Surrogate-model predictions

cubic BAs (F-43m), sodium-titanium pair (Na_B–Ti_B)
functional: ML-estimated DFT-HSE06
binding energy of the complex (Fermi energy at the valence band edge, isolated defects minus complex): 0.59 eV

4H-SiC, chlorine-lutetium pair (Cl_Si–Lu_C)
functional: ML-predicted DFT-HSE06
binding energy of the complex ((Cl_Si-Lu_C)^{+2} from Cl_Si^{+1} + Lu_C^{+1}, isolated defects minus complex): 2.83 eV